Estimated by a model fitted to DFT

At the ML-estimated r2SCAN+rVV10 level, a film of YbHg(100) [Pm-3m] on SiC(110) [F-43m] (remark: this method failed a lab check: work of separation) shows a separation work of 2.5 J/m2.
According to ML-estimated r2SCAN+rVV10, Au(001) deposited on B-terminated ReB2(0001) (remark: this method has passed no lab check, and failed one on pairs that react) has an ideal work of separation (W_sep) of 1.8 J/m2.